BaAu₂SiS₄ (space group No. 89), Si vacancy, in the growth that favours it most by ML-r2SCAN with HSE06 band edges (remark: further charges may be stable) → defect formation energy E^f for a mid-gap Fermi level 1.82 eV
Tm2Cu2SnHgS7 (space group R3m) by ML-r2SCAN meta-GGA → orientation-averaged linear expansion coefficient α(300 K) 8.9 10⁻⁶/K
Ni2GeO4 (space group Fd-3m) by ML-r2SCAN meta-GGA → εs 8.9
PoGeSe₄ (space group No. 155) by ML-r2SCAN+rVV10 → bulk modulus B0 22.7 GPa
amorphous Ti0.9Mg0.1S1.38N0.35 on GaN by ML-r2SCAN with hybrid band edges (remark: a learned potential made the glass; this method failed a lab check) → conduction band step from the semiconductor to the insulator 0.41 eV
LaPt₅Ge₃ (lanthanum platinum germanide) (space group No. 63) by ML-r2SCAN meta-GGA → shear elastic modulus 42.6 GPa
Ga₃AsO₇ (space group No. 20) by ML-r2SCAN meta-GGA → bulk modulus B0 211 GPa
Ba2V2O7 (space group C2/m), Cr on V's site by ML-r2SCAN with HSE06 band edges (remark: further charges may be stable) → transition level ε(+/0) measured from the VBM 2.82 eV
BaCd₁₅S₁₆ (barium cadmium sulfide) (space group No. 229) by ML-HSE06 hybrid DFT → predicted bandgap 1.09 eV
a-SiLaYOx (Si:La:Y = 73:20:7) by ML-r2SCAN meta-GGA (remark: a learned potential made the glass) → energy of formation per atom -3.14 eV per atom
Nd₅AgS₈ (neodymium silver sulfide) (space group No. 82) by ML-r2SCAN meta-GGA → ion-clamped dielectric constant (r²SCAN) 7.72
Hf₇V₂GeP₂O₂₅ (space group No. 14), interstitial H, in the growth that favours it most by ML-r2SCAN with HSE06 band edges (remark: further charges may be stable) → defect formation energy E^f for a mid-gap Fermi level 0.67 eV